Machine-learning estimates, not calculations

{"compound": "Ca₂Sn(001) (Pnma)/AlN(112̄0) (P6₃mc)", "method": "estimated r²SCAN+rVV10", "ideal work of separation (W_sep) [J/m2]": 1.27}
{"compound": "IrO₂(101) (P4₂/mnm)/Pb(110) (Fm3̄m)", "method": "estimated r²SCAN+rVV10", "ideal work of separation (W_sep) [J/m2]": 1.84}
{"compound": "4H SiC(101̄0)/RbErO₂(0001) (R3̄m)", "method": "estimated r²SCAN+rVV10", "ideal work of separation (W_sep) [J/m2]": 0.49}
{"compound": "Fm-3m CoSi2(110) on Cmcm NiB(111)", "method": "estimated r²SCAN+rVV10", "ideal work of separation (W_sep) [J/m2]": 3.39}
{"compound": "Ti(0001)–NbB(111) (CrB structure) interface", "method": "estimated r²SCAN+rVV10", "remark": "this method has passed no lab check, and failed one on pairs that react", "separation work [J/m2]": 4.93}
{"compound": "I4/mmm ZrH2(112) on P63/mmc Zr2InN(0001)", "method": "estimated r²SCAN+rVV10", "ideal work of separation (W_sep) [J/m2]": 2.45}
{"compound": "Cd(0001)–LiF(110) (rock salt structure) interface", "method": "estimated r²SCAN+rVV10", "remark": "this method failed a lab check: a work of adhesion's change between two substrates", "separation work [J/m2]": 0.41}
{"compound": "NiSb(101̄1) (P6₃/mmc)/Mo₂B(001) (I4/mcm)", "method": "estimated r²SCAN+rVV10", "ideal work of separation (W_sep) [J/m2]": 3.64}
{"compound": "CoGa(110) (Pm3̄m)/BaZrO₃(100) (Pm3̄m)", "method": "estimated r²SCAN+rVV10", "remark": "this method failed a lab check: work of separation", "ideal work of separation (W_sep) [J/m2]": 1.36}
{"compound": "P63/mmc Zr(10-10) on Cmcm Al2TiO5(010)", "method": "estimated r²SCAN+rVV10", "remark": "this method failed a lab check: work of separation", "ideal work of separation (W_sep) [J/m2]": 2.31}
{"compound": "Pm-3m LaB6(111) on Cmc21 Ge2ON2(100)", "method": "estimated r²SCAN+rVV10", "remark": "this method failed a lab check: work of separation", "ideal work of separation (W_sep) [J/m2]": 2.25}
{"compound": "Pt₂B(0001) (P6₃/mmc)/WN(0001) (P6̄m2)", "method": "estimated r²SCAN+rVV10", "ideal work of separation (W_sep) [J/m2]": 5.28}
{"compound": "TaAs(103) (I4₁md)/Ti(0001) (P6₃/mmc)", "method": "estimated r²SCAN+rVV10", "ideal work of separation (W_sep) [J/m2]": 3.95}
{"compound": "TiO(001) (C2/m)/WN(0001) (P6̄m2)", "method": "estimated r²SCAN+rVV10", "ideal work of separation (W_sep) [J/m2]": 4.23}
{"compound": "Cu₂ZnSiTe₄(001) (I4̄2m)/SrS₂(001) (I4/mcm)", "method": "estimated r²SCAN+rVV10", "ideal work of separation (W_sep) [J/m2]": 0.8}
{"compound": "KYS₂(101̄4) (R3̄m)/MoSe₂(0001) (P6₃/mmc)", "method": "estimated r²SCAN+rVV10", "ideal work of separation (W_sep) [J/m2]": 0.32}
{"compound": "Pd(111) (Fm3̄m)/AlAs(100) (F4̄3m)", "method": "estimated r²SCAN+rVV10", "remark": "this method failed a lab check: work of separation", "ideal work of separation (W_sep) [J/m2]": 3.24}
{"compound": "I4/mcm Mo2B(101) on Fm-3m PbSe(110)", "method": "estimated r²SCAN+rVV10", "remark": "this method failed a lab check: work of separation", "ideal work of separation (W_sep) [J/m2]": 2.04}
{"compound": "CoSi₂(111) (Fm3̄m)/Al(111) (Fm3̄m)", "method": "estimated r²SCAN+rVV10", "ideal work of separation (W_sep) [J/m2]": 2.16}
{"compound": "Pm-3m LaAlO3(110) on I41/amd TiO2(112)", "method": "estimated r²SCAN+rVV10", "ideal work of separation (W_sep) [J/m2]": 2.02}
{"compound": "Cd₂GeAs₄(001) (Pnma)/HfO₂(100) (Pca2₁)", "method": "estimated r²SCAN+rVV10", "ideal work of separation (W_sep) [J/m2]": 0.65}
{"compound": "Pm-3m Sc3InN(100) on P21/m TiS3(10-1)", "method": "estimated r²SCAN+rVV10", "remark": "this method failed a lab check: work of separation", "ideal work of separation (W_sep) [J/m2]": 3.13}
{"compound": "W(110) on SnO2(101) (rutile structure)", "method": "estimated r²SCAN+rVV10", "remark": "this method failed a lab check: a work of adhesion's change between two substrates", "separation work [J/m2]": 3.81}
{"compound": "P63/mmc VP(10-10) on Pa-3 RuTe2(100)", "method": "estimated r²SCAN+rVV10", "remark": "this method failed a lab check: work of separation", "ideal work of separation (W_sep) [J/m2]": 1.32}
{"compound": "MoO₂(100) (P4₂/mnm)/Sr₄As₂O(001) (I4/mmm)", "method": "estimated r²SCAN+rVV10", "remark": "this method failed a lab check: work of separation", "ideal work of separation (W_sep) [J/m2]": 1.12}
{"compound": "NiSb₂(010) (Pnnm)/Mo₃Ge(100) (Pm3̄n)", "method": "estimated r²SCAN+rVV10", "ideal work of separation (W_sep) [J/m2]": 2.62}
{"compound": "La(111) (Fm3̄m)/MgB₂(101̄0) (P6/mmm)", "method": "estimated r²SCAN+rVV10", "ideal work of separation (W_sep) [J/m2]": 4.25}
{"compound": "Hf(0001)–Sc-terminated ScB₂(0001) (aluminium diboride structure) interface", "method": "estimated r²SCAN+rVV10", "remark": "this method has passed no lab check, and failed one on pairs that react", "separation work [J/m2]": 3.16}
{"compound": "Ca₃BiN(100) (Pm3̄m)/BAs(110) (F4̄3m)", "method": "estimated r²SCAN+rVV10", "ideal work of separation (W_sep) [J/m2]": 1.64}
{"compound": "Nb(110) (Im3̄m)/VNi₃(101) (I4/mmm)", "method": "estimated r²SCAN+rVV10", "ideal work of separation (W_sep) [J/m2]": 4.85}
{"compound": "Ca(001) on Sc2O3(110) (bixbyite structure)", "method": "estimated r²SCAN+rVV10", "remark": "this method failed a lab check: a work of adhesion's change between two substrates", "separation work [J/m2]": 1.2}
{"compound": "P6/mmm FeSn(10-10) on Cmc21 BaMgF4(010)", "method": "estimated r²SCAN+rVV10", "remark": "this method failed a lab check: work of separation", "ideal work of separation (W_sep) [J/m2]": 0.26}